Estimates, from a fitted model

Table. ML-estimated hardness [GPa].
NdCo4Cd is 3.70
LaBAl3 is 5.4
CaFe12O19 is 9.3
CaBe2Sb2 is 4.23
ScRh3B0.7O0.3 is 8.4
EuSn2Co2 is 3.91
CoB2 is 16.3
Ta0.6Fe0.4 is 15.1
La0.6Ho2.4NbO7 is 8.6
OPtSe is 3.78
AgSe is 0.499
Hf3SiMo3Pd3C10 is 12.5
Hf0.3Sc0.7W2 is 8.7
Nb7B3 is 18.5
EuTbRbTe3 (Pnma) is 1.27
Ni0.9Cr0.1 is 1.75
Al0.95In0.05SiMo is 8.3
Mo0.9465Re0.0535 is 3.03
Al2Cu3Si6O18 is 10.7
Mg3Te3WSeS is 2.33
Cr3Se2 is 3.51
Er2Tl is 1.49
SbF2 is 2.13
CaCuSn (P63mc, no. 186) is 3.70